Estimates from a network trained on simulations for known or invented materials (not calculations)

ML-r²SCAN with HSE06 band edges predicts that HfRh on ZnO(10-10) (remark: this method failed a lab check) has an electron barrier of -0.30 eV.
ML-HSE06 with spin–orbit coupling gives In0.6875Al0.3125As0.3125P0.6875/HgxZn1−xSe (x = 0.375) (substrate: In0.3125Ga0.6875As(001)) (remark: this method failed a lab check) an electron barrier from the first layer into the second of -0.75 eV.
ML-r²SCAN+rVV10 predicts that C10H14B2Br4Bi2O4Pd (space group P-1) has a hole mass of 5.8 m_e.
ML-HSE06 predicts that Ca4La7TbS16 (space group P2_1) has an electronic permittivity of 5.67.
ML-HSE06 gives a C-for-Sb substitution (C(Sb)) in half-Heusler TmPdSb (remark: further charges may be stable; 4f levels left out) a transition level above valence band (0/-1) of 0.00 eV.
ML-r2SCAN predicts that the (10-14) surface of Rb7NaHg8O12 (space group R32) has an ionization energy of 3.93 eV.
ML-r²SCAN+rVV10 predicts that ordered KCl0.25Br0.75 (space group Cmmm) has a formation energy of -2.06 eV per atom.
ML-r2SCAN predicts that amorphous Ga50La30Sn20 oxide (remark: a learned potential made the glass) has a static dielectric constant of 16.0.
ML-HSE06 with spin–orbit coupling predicts that InAs/MgS1−xSex (x = 0.75) (substrate: GaSb(110)) (remark: this method failed a lab check) has a hole barrier from the first layer into the second of 1.77 eV.
ML-r2SCAN predicts that Mg2OSe (space group Pmmn) (remark: without LO-TO splitting) has a highest zone-center phonon of 557 cm⁻¹.
ML-r2SCAN predicts that Ca2NiIrPt2N2 (space group P-4m2) has a predicted band gap of 0.00 eV.
ML-r2SCAN predicts that SrGdBe3BO7 (space group P4/nbm) (at 300 K) has an isotopically pure lattice thermal conductivity of 7.1 W/(m K).